Task: estimate the ML-r²SCAN and r²SCAN+rVV10 result for RbLuMgSe3 in Cmcm.
Answer: optical permittivity ε_opt 4.6

Q: What does ML-r²SCAN and PBEsol+U give for Ag4Hf3S8 in P4332?
A: The optical permittivity ε_opt is 9.

Q: What does ML-r²SCAN give for magnesium scandium sulfide thiospinel?
A: The optical permittivity ε_opt is 5.7.

Q: What does ML-r²SCAN and r²SCAN+rVV10 give for MgNb2F12 in No. 5?
A: The optical permittivity ε_opt is 2.2.

Q: What does ML-r²SCANh give for ordered Mg0.125Zn0.875O in No. 156?
A: The optical permittivity ε_opt is 3.7.

Q: What does ML-r²SCANh give for BaZr4O9 in No. 59?
A: The optical permittivity ε_opt is 4.2.

Task: estimate the ML-HSE result for Cd3Br4O6F6 in No. 217.
Answer: optical permittivity ε_opt 2.7

Task: estimate the ML-r²SCAN result for In4GaAg8B3S16 in Pm.
Answer: optical permittivity ε_opt 6.5

Q: What does ML-HSE give for GaScTe3 in P-31m?
A: The optical permittivity ε_opt is 9.

Task: estimate the ML-r²SCAN result for K3TlZn2SeF10 in No. 19.
Answer: optical permittivity ε_opt 2.6

Task: estimate the ML-HSE result for BePbO3 in No. 74.
Answer: optical permittivity ε_opt 4.9

Task: estimate the ML-r²SCAN result for TlBa6Lu2Ta3O18 in No. 87.
Answer: optical dielectric constant calculated with r2SCAN 4.5

Task: estimate the ML-r²SCAN and r²SCAN+rVV10 result for Sr3Se4S2O18 in No. 162.
Answer: optical permittivity ε_opt 2.8

Q: What does ML-HSE give for Ba3(BO3)As in No. 194?
A: The optical permittivity ε_opt is 4.7.

Task: estimate the ML-HSE result for Ba8Cr4Fe3RuO20 in No. 2.
Answer: optical permittivity ε_opt 5.1

Q: What does ML-HSE give for SrLaAl3O7 in No. 35?
A: The optical permittivity ε_opt is 3.0.

Q: What does ML-HSE06, on the structure from r²SCAN give for LaDyO2(O2) in No. 8?
A: The high-frequency dielectric constant (HSE06) is 3.8.

Q: What does ML-PBEsol+U give for SrMnSbCl in No. 129?
A: The optical permittivity ε_opt is 7.8.

Q: What does ML-PBEsol+U give for Sr12LiNb6RuO30 in No. 167?
A: The optical permittivity ε_opt is 4.9.

Task: estimate the ML-PBEsol+U result for Ge2TeO6 in No. 186.
Answer: optical permittivity ε_opt 4.6

Q: What does ML-r²SCAN and r²SCAN+rVV10 give for Te2SO7 in Pmn21?
A: The optical permittivity ε_opt is 3.9.

Q: What does ML-r²SCAN give for Ca3WO6 in C2?
A: The optical permittivity ε_opt is 3.7.

Q: What does ML-r²SCAN give for rubidium hydrogen selenate (RbHSeO4) in No. 14?
A: The optical permittivity ε_opt is 2.4.

Q: What does ML-HSE give for K2BaCr2O8 in No. 166?
A: The optical permittivity ε_opt is 3.0.